Surrogate-model predictions

1. ZrSiO4 (space group I41/amd), Lu on Si's site next to Re on Zr's site: estimated DFT-HSE06 binding energy (positive if they attract) (Lu_Si(-1) + Re_Zr(+2) → Lu_Si–Re_Zr(+1)) 1.08 eV